Surrogate-model predictions

tetragonal TiH$_{2}$(101) on cubic TmAu(110)
functional: ML-estimated r2SCAN+rVV10
ideal work of separation: 1.9 J m-2

cubic Ca(110) on cubic V$_{3}$Si(110)
functional: ML-estimated r2SCAN+rVV10
ideal work of separation: 2.2 J m-2

hexagonal Hf$_{5}$Si$_{3}$(0001) on cubic BaF$_{2}$(111)
functional: ML-estimated r2SCAN+rVV10
remark: this method failed a lab check: work of separation
ideal work of separation: 1.6 J m-2

fcc Au(100) on cubic Fe$_{4}$N(111)
functional: ML-estimated r2SCAN+rVV10
ideal work of separation: 3.5 J m-2

cubic HoTl(100) on cubic YMg(110)
functional: ML-estimated r2SCAN+rVV10
ideal work of separation: 2.2 J m-2

tetragonal WB(001) on cubic CsPbCl$_{3}$(110)
functional: ML-estimated r2SCAN+rVV10
remark: this method failed a lab check: work of separation
ideal work of separation: 0.7 J m-2

YB$_{6}$(111) covered by Ir(111)
functional: ML-estimated r2SCAN+rVV10
remark: this method has passed no lab check, and failed one on pairs that react
ideal work of separation: 3.5 J m-2

P63/mmc Ru2B3(10-12) on Cmcm YGe(001)
functional: ML-estimated r2SCAN+rVV10
ideal work of separation: 2.7 J m-2

Li$_{3}$PO$_{4}$(010) covered by AgMg(110)
functional: ML-estimated r2SCAN+rVV10
remark: this method failed a lab check: a work of adhesion's change between two substrates
ideal work of separation: 0.5 J m-2

tetragonal Mo$_{3}$B$_{2}$(100) on orthorhombic FeAl$_{3}$Si$_{2}$(100)
functional: ML-estimated r2SCAN+rVV10
ideal work of separation: 4.1 J m-2

hexagonal Sm(0001) on trigonal ZrS$_{2}$(0001)
functional: ML-estimated r2SCAN+rVV10
remark: this method failed a lab check: work of separation
ideal work of separation: 2.9 J m-2

cubic SrF$_{2}$(111) on rhombohedral GeSb$_{2}$Te$_{4}$(0001)
functional: ML-estimated r2SCAN+rVV10
ideal work of separation: 0.3 J m-2

orthorhombic Ni$_{3}$B(010) on orthorhombic Zr$_{3}$AlN(021)
functional: ML-estimated r2SCAN+rVV10
ideal work of separation: 5 J m-2

hcp Er(0001) on orthorhombic ZnGeN$_{2}$(100)
functional: ML-estimated r2SCAN+rVV10
remark: this method failed a lab check: work of separation
ideal work of separation: 3.4 J m-2

hexagonal Ti$_{2}$AlC(0001) on cubic SrHg(100)
functional: ML-estimated r2SCAN+rVV10
ideal work of separation: 2.6 J m-2

B2 HoMg(100) on cubic Ca(110)
functional: ML-estimated r2SCAN+rVV10
ideal work of separation: 1.4 J m-2

orthorhombic TiGe$_{2}$(111) on orthorhombic AgCuS(010)
functional: ML-estimated r2SCAN+rVV10
remark: this method failed a lab check: work of separation
ideal work of separation: 1.2 J m-2

orthorhombic Ru$_{2}$Si(100) on tetragonal CuAl$_{2}$(110)
functional: ML-estimated r2SCAN+rVV10
ideal work of separation: 4.9 J m-2

cubic HfRu(100) on hexagonal BeO(11$\bar{2}$0)
functional: ML-estimated r2SCAN+rVV10
remark: this method failed a lab check: work of separation
ideal work of separation: 2.2 J m-2

tetragonal ZnGeAs$_{2}$(101) on cubic BaZrO$_{3}$(110)
functional: ML-estimated r2SCAN+rVV10
ideal work of separation: 0.8 J m-2

tetragonal Zr$_{2}$Si(101) on tetragonal K$_{2}$UO$_{4}$(001)
functional: ML-estimated r2SCAN+rVV10
remark: this method failed a lab check: work of separation
ideal work of separation: 1.5 J m-2

Zr-ended Zr$_{2}$SnC(0001) covered by Sr(111)
functional: ML-estimated r2SCAN+rVV10
remark: this method has passed no lab check, and failed one on pairs that react
ideal work of separation: 1.6 J m-2

orthorhombic BiTi$_{8}$O$_{7}$(010) on B2 HoRh(110)
functional: ML-estimated r2SCAN+rVV10
ideal work of separation: 2.1 J m-2

I4/mmm RbAgO(110) on I4/mmm SnF4(001)
functional: ML-estimated r2SCAN+rVV10
ideal work of separation: 0.5 J m-2

Fm-3m SrCl2(111) on Fm-3m PbS(110)
functional: ML-estimated r2SCAN+rVV10
ideal work of separation: 0.3 J m-2

hcp Os(0001) on rhombohedral TlSbTe$_{2}$(01$\bar{1}$2)
functional: ML-estimated r2SCAN+rVV10
remark: this method failed a lab check: work of separation
ideal work of separation: 1.9 J m-2

MgCO$_{3}$(10$\bar{1}$4) covered by Ga(010)
functional: ML-estimated r2SCAN+rVV10
remark: this method failed a lab check: a work of adhesion's change between two substrates
ideal work of separation: 0.3 J m-2

cubic YPt$_{3}$(100) on tetragonal Ba$_{2}$Nb$_{5}$O$_{9}$(001)
functional: ML-estimated r2SCAN+rVV10
ideal work of separation: 2.6 J m-2

hexagonal NbAu$_{2}$(10$\bar{1}$1) on rhombohedral RbSmS$_{2}$(0001)
functional: ML-estimated r2SCAN+rVV10
remark: this method failed a lab check: work of separation
ideal work of separation: 0.5 J m-2

orthorhombic YGe$_{3}$(021) on fcc Au(111)
functional: ML-estimated r2SCAN+rVV10
ideal work of separation: 2 J m-2

hexagonal TiSe(10$\bar{1}$0) on rhombohedral MgAl$_{2}$Se$_{4}$(0001)
functional: ML-estimated r2SCAN+rVV10
remark: this method failed a lab check: work of separation
ideal work of separation: 0.2 J m-2

monoclinic TaTe$_{2}$(20$\bar{1}$) on tetragonal SnO$_{2}$(100)
functional: ML-estimated r2SCAN+rVV10
remark: this method failed a lab check: work of separation
ideal work of separation: 0.4 J m-2